Machine-learning estimates for real and hypothetical materials

Formula, Method, Remark, Work of separation [J/m²]
Re-terminated rhenium diboride-type ReB2 (0001)/Rh (001) interface, ML-r²SCAN+rVV10, this method failed a lab check, 5.86
Sb(0001) on SnO2-ended BaSnO3(001) (cubic perovskite structure), ML-r²SCAN+rVV10, this method failed a lab check, 0.65